These notes report only estimates from a machine-learned model of what the named methods would give, not calculations or measurements. Some random noise has been added.

Our ML-HSE06 estimate of the interstitial-to-cluster binding energy for a single Sb3V defect in Si after capturing the Pt interstitial (remark: all defects neutral) is 2.30 eV.
For the defect in Si (Fd-3m) made by adding an extra Sc atom between lattice sites to the vacancy-dopant cluster Se4V (remark: all defects neutral), the binding energy of the added interstitial at the ML-HSE06 level of theory is 1.3 eV.
Applied to the 1NN complex of Mn on the Si sublattice with one As atom in place of a host Si atom in Si (Fd-3m) (remark: all defects neutral), ML-HSE06 gives the defect-defect binding energy as 2.1 eV.
The ML-HSE06 value of the defect-pair binding energy for the first-neighbour pair formed by a substitutional Ga atom and Pt on the Ge sublattice in germanium (remark: all defects neutral) is -0.28 eV.
For a vacancy whose nearest neighbours include two C and two In in Si (remark: all defects neutral), the ML-HSE06 cumulative binding energy is 3.58 eV.
With exchange and correlation described by ML-HSE06, the complex binding energy (sum of the two neutral formation energies minus that of the neutral pair) for the nearest-neighbour configuration of the N interstitial and a single S atom replacing Ge in SiGe (F-43m) is about 2.2 eV.
Turning to the vacancy-dopant cluster As3CV in germanium, the ML-HSE06 total association energy (energy released when the vacancy and all dopants come together, all species neutral) amounts to 4.78 eV.
With ML-HSE06, the total vacancy-dopant binding energy for the GaAs2V cluster in germanium (remark: all defects neutral) is 3.7 eV.
Using ML-HSE06, we find that the binding energy of the added interstitial for the defect in Si made by adding the Nb_i defect to a cluster of four Te substituted next to a vacancy (remark: all defects neutral) is about 0.3 eV.
Within ML-HSE06, the defect-pair binding energy (all species neutral, positive for attraction) for the nearest-neighbour configuration of the Ag_Si substitutional defect and the Ag_Ge substitutional defect in SiGe, ordered as zinc blende (the real alloy is random) comes to 0.75 eV.
The short answer is that the ML-HSE06 binding energy (neutral pair relative to its separate neutral parts, positive if bound) for Ga substituting for Si and the O_Si substitutional defect on neighbouring sites in SiGe is about 1.0 eV.
The neutral-interstitial binding energy obtained with ML-HSE06 for the defect in Ge made by adding C at an interstitial site to a monovacancy with four Te substituted in its first shell is about 0.8 eV.
The ML-HSE06 result for the pair dissociation energy (energy needed to split the neutral pair into isolated neutral defects) of a pair of adjacent defects in Si comprising Mn occupying one Si site and Sc substituting for Si is about 1.9 eV.
